Compound; Space group; Method; Result
Pr3Po2TeI3; P2/c, monoclinic; ML-HSE06; high-frequency relative permittivity 6.56
CuZn2TeO6; P21/c; ML-HSE06; high-frequency relative permittivity 4.12
SrMgIn2O5; P21; ML-HSE06; high-frequency relative permittivity 3.73
As11Au3S5; Pca2_1, orthorhombic; ML-r2SCAN and r2SCAN+rVV10; high-frequency relative permittivity 7.99
BeZn2Si3As6; P-1, triclinic; ML-r2SCAN; high-frequency relative permittivity 10.7
BaGeSe3; P-31m, trigonal; ML-r2SCAN; r2SCAN-calculated ε_inf 6.45
Rb10Tl3In2Bi5; P-31m, trigonal; ML-HSE06; high-frequency relative permittivity 8.9
AgSbS2; C2/c, monoclinic; ML-r2SCAN; r2SCAN-calculated ε_inf 8.3
Mo5O14Cl2; P2_1, monoclinic; ML-HSE06; high-frequency relative permittivity 4.16
Li2Ca12ErAlO16; P4/mmm, tetragonal; ML-r2SCAN; r2SCAN-calculated ε_inf 3.42
C14H16N2S4; C2/c, monoclinic; ML-HSE06; high-frequency relative permittivity 3.20
Sn4Hg3H18Pt2F9; P6_322, hexagonal; ML-HSE06; high-frequency relative permittivity 3.86
Pb2UTeO8; P2_1/c, monoclinic; ML-HSE06; high-frequency relative permittivity 4.60
Li2ZnSi2Sn2S8; Pnma; ML-HSE06; high-frequency relative permittivity 5.72
RbCrW2O8; P-3m1, trigonal; ML-r2SCAN+U and HSE06; high-frequency relative permittivity 3.02
FrCaAlF6; Imma, orthorhombic; ML-r2SCAN; high-frequency relative permittivity 2.13
Cs8CrO5(N3)3F; P1, triclinic; ML-r2SCAN and r2SCAN+rVV10; high-frequency relative permittivity 3.08
Ce2Y3Pd2S3F15; P4/nmm, tetragonal; ML-HSE06; high-frequency relative permittivity 4.06
Rb3Sr7Zn8Bi7H12; P3m1; ML-r2SCAN; r2SCAN-calculated ε_inf 8.6
Tl4RaSe7; Pc, monoclinic; ML-HSE06; high-frequency relative permittivity 8.5
YScIn2O6; R3; ML-r2SCAN; high-frequency relative permittivity 4.21
Li6MnO4; Pnma, orthorhombic; ML-HSE06; high-frequency relative permittivity 2.99
LuAl3O6; C2/c, monoclinic; ML-r2SCANh; high-frequency relative permittivity 3.20
Ga2TaNb3O12; Cmmm, orthorhombic; ML-r2SCAN; high-frequency relative permittivity 6.90